Machine-learning estimates, not calculations

{"compound": "cubic BN", "system": "Al_B-Li_i pair", "method": "ML-predicted HSE06", "remark": "shallow levels aren't counted", "ε(+1/-1) referenced to the valence band edge [eV]": 5.2}
{"compound": "monoclinic HfO2", "space_group": "P21/c", "system": "Cu interstitial beside Ti at a Hf site", "method": "ML-estimated HSE06", "remark": "shallow levels aren't counted", "ε(-1/-2) referenced to the valence band edge [eV]": 5.28}